Compound	Method	Interface dipole (ID) [eV]
cubic Mg2Ge (110) on tetragonal LaSF (001)	ML-r2SCAN+rVV10	-0.48
cubic Au (100) on orthorhombic BaCu2Se2 (100)	ML-r2SCAN+rVV10	0.45
cubic ZnSe (100) on monoclinic As2Te3 (201)	ML-r2SCAN+rVV10	0.79
orthorhombic TlAgTe (101) on cubic PbS (100), lattice match 2	ML-r2SCAN+rVV10	0.18
orthorhombic TiGe2 (001) on orthorhombic ZnSiN2 (010)	ML-r2SCAN+rVV10	-0.58
orthorhombic CaB2O4 (101) on cubic In2O3 (110), lattice match 2	ML-r2SCAN+rVV10	0.51
orthorhombic CaZrO3 (010) on tetragonal Cu2CdSnTe4 (001)	ML-r2SCAN+rVV10	-0.51
cubic GaP (100) on cubic LiI (100)	ML-r2SCAN+rVV10	0.57
InSe (0001) (P63/mmc) on cubic CaF2 (110)	ML-r2SCAN+rVV10	0.13
F-43m GaP(100) on Ia-3 Sc2O3(110)	ML-r2SCAN+rVV10	1.82
R-3m CuRhO2(01-12) on P4/nmm BaZrN2(001)	ML-r2SCAN+rVV10	2.69
tetragonal Ba4As2O (001) on cubic Ca2Ta2O7 (100)	ML-r2SCAN+rVV10	-1.21
tetragonal MoO2 (100) on orthorhombic Ca2Sn (001)	ML-r2SCAN+rVV10	3.27
hexagonal FeSn (0001) on hexagonal Ca5P3O12F (0001)	ML-r2SCAN+rVV10	1.25
cubic Co (111) on tetragonal CuInSe2 (103)	ML-r2SCAN+rVV10	0.26
cubic Nb3Al2C (100) on monoclinic HfSe3 (001)	ML-r2SCAN+rVV10	-1.00